Estimates only: a machine-learned model predicted what each named method would give, and no value below is a calculation or measurement. Some random noise has been added.

In this work, the neutral complex binding energy for Ge with one H atom in an interstitial position sitting right next to a single La atom replacing Ge at the surrogate HSE06 level is 2.13 eV.
When an interstitial Ti atom trapped by a vacant site bordered by one Se in substitutional positions in germanium is treated with surrogate HSE06, the sequential binding energy (energy with which the preformed neutral cluster holds one further neutral interstitial) is 2.8 eV.
Surrogate HSE06 puts the incremental interstitial binding energy for the H_i defect added to a vacancy decorated with two Sn on adjacent substitutional sites in germanium (remark: all defects neutral) at 1.8 eV.
Next is an extra Li atom between lattice sites paired with Cr on the Si sublattice at nearest-neighbour distance in Si (remark: all defects neutral), where surrogate HSE06 puts the defect-defect binding energy at about 1.73 eV.
This section concerns the first-neighbour pair formed by one Ru atom in place of a host Ge atom and Ba at a site normally held by Si in SiGe, ordered as zinc blende (the real alloy is random), whose pair stabilization energy (energy saved by combining two neutral defects into a neutral complex) in surrogate HSE06 is 1.7 eV.
Applied to Si (Fd-3m) containing a single Cl interstitial attached to the vacancy-centred Mg3V cluster (remark: all defects neutral), surrogate HSE06 gives the binding energy of the added interstitial as about 4.47 eV.
At the surrogate HSE06 level, the cumulative binding energy for the vacancy-dopant cluster PBeV in germanium (remark: all defects neutral) is 2.08 eV.
Surrogate HSE06 binding energy (separated minus paired, all defects neutral) for the first-neighbour pair formed by an extra Na atom between lattice sites and the Ru_i defect in Si: 0.81 eV.
Applied to a defect pair in germanium with Ag on a host lattice site next to interstitial vanadium, surrogate HSE06 gives the pair stabilization energy (energy saved by combining two neutral defects into a neutral complex) as about 1.88 eV.
For a system consisting of an extra Na atom between lattice sites trapped by a cluster of one C substituted next to a vacancy in Ge (Fd-3m), the surrogate HSE06 attachment energy (one extra neutral interstitial joining a neutral cluster, positive if bound) is 2.8 eV.
With the surrogate HSE06 functional, the complex binding energy (sum of the two neutral formation energies minus that of the neutral pair) for the nearest-neighbour configuration of a single Ni atom replacing Ge and the Na-on-Ge substitution in Ge works out to about 1.6 eV.
For the complex formed when interstitial Cu joins a vacancy decorated with one Ga on adjacent substitutional sites in germanium (remark: all defects neutral), the incremental interstitial binding energy expected from surrogate HSE06 is 3.0 eV.
For reference, the surrogate HSE06 pair binding strength (energy by which the neutral pair lies below its separate neutral constituents) for a complex of the Zr_Si substitutional defect and the Li_Ge substitutional defect at nearest-neighbour separation in SiGe, ordered as zinc blende (the real alloy is random) is 2.8 eV.
Turning to the AlB2V cluster in Ge, the surrogate HSE06 vacancy-dopant cluster binding energy (amount by which the neutral cluster lies below all its isolated neutral parts) amounts to about 0.6 eV.
Question: For a pair of adjacent defects in SiGe, ordered as zinc blende (the real alloy is random) comprising a single Cu atom replacing Ge and the Pt_i defect, what is the neutral-pair binding energy in surrogate HSE06? Answer: 1.37 eV.
Estimated full dissociation energy (cost of separating the cluster into a vacancy and individual dopants, all neutral) for the dopant-decorated vacancy PCV in Ge (Fd-3m) (surrogate HSE06): 1.5 eV.
